A fitted model's guesses for real and hypothetical materials (not simulated directly).

## holmium indium telluride HoInTe3 (space group Cmc2_1)
ML-r2SCAN meta-GGA results
electronic dielectric permittivity εel (r2SCAN meta-GGA): 8

## PbHfO3/KNbO3 heterojunction (substrate: AgNbO3(001))
an ML model of a dielectric-dependent hybrid+SOC results
remark: this method failed a lab check
barrier height for holes going from PbHfO3 to KNbO3: 0.9 eV

## ThRh3(110) [Pm-3m]/TiS3(001) [P2_1/m] junction
ML-r²SCAN+rVV10 results
remark: this method failed a lab check
work of separation: 2.4 J m⁻²

## film of GdInO3(10-10) [P6_3cm] on Bi2SiO5(100) [Cmc2_1]
ML-r²SCAN+rVV10 with HSE06 band edges results
remark: 4f levels left out
barrier height for holes going from GdInO3 to Bi2SiO5: -0.1 eV